# Machine-learning estimates for known or invented materials

[ML-r2SCANh] ZnAlON (space group P41): atomic volume = 11.1 Å3/atom
[ML-r2SCAN + SOC] rhombohedral ordered Hf0.5Zr0.5SnO3 (space group R3, no. 146): r²SCAN bandgap including SOC = 2.69 eV
[ML-r2SCAN+rVV10] ZrTiPb2S6 (space group Pmm2): magnetization M = 0.000 μ_B/atom
[ML-r2SCAN] rhombohedral SrHfB2O6 (space group R-3c, no. 167), at 300 K: median mean free path of heat carriers = 21.0 nm
[ML-r2SCAN+rVV10] monoclinic SnGa2BaS6 (space group C2/c, no. 15): estimated minimum vertical band gap in the presence of SOC = 0.87 eV
[ML-r2SCAN] monoclinic Al2Mg2O5 (space group Cm, no. 8): square of the largest thickness-shear coupling factor k = 1.7 %
[ML-r2SCAN+rVV10 shifted to the HSE06 gap] SnSiSe3 (space group P-1): birefringence Δn at 589 nm = 0.52
[ML-r2SCAN+U] monoclinic Mn3Mg2P4O15 (space group P21/c, no. 14): longitudinal sound velocity = 6.75 km/s
[ML-r2SCAN] ZrCuIn2 (space group P4/mmm): LSPR quality factor −ε′/ε″ (λ = 633 nm) = 0.00
[ML-HSE06] SiTe6W2 (space group Pm-3n): estimated minimum vertical band gap in the presence of SOC = 0.57 eV
[ML-r2SCAN shifted to the HSE06 gap] monoclinic BiMoO4Cl (space group P21/c, no. 14): direct contribution to the absorption coefficient at 589 nm = 0.0 per μm
[ML-r2SCAN] La2PtZn2 (space group C2/m): ε_2^inter(5 eV) = 6.42
[ML-r2SCAN shifted to the HSE06 gap + SOC] triclinic Ag3SbCl3F3 (space group P-1, no. 2): estimated absorption threshold measured from the band-gap energy = 0.238 eV
[ML-r2SCAN+rVV10] BaSr2CaSe4 (space group R-3m): estimated dE_g/d ln V = 2.26 eV
[ML-r2SCAN+U] tetragonal Mn2MgF6 (space group P42/mnm, no. 136), at 300 K: mode-heat-capacity-weighted average anharmonic linewidth as a percentage of frequency = 2.63
[ML-r2SCAN] trigonal Sr6AlSiSn (space group P-3m1, no. 164): universal anisotropic index = 0.51